Surrogate-model predictions

Crystal  Space group  System  Theory  Binding energy associated with Al_Si(-1) + F_C(+1) → Al_Si–F_C(0) [eV]
4H-SiC  P63mc  one F atom in place of a host C atom adjacent to a single Al atom replacing Si  ML-predicted HSE06  1.39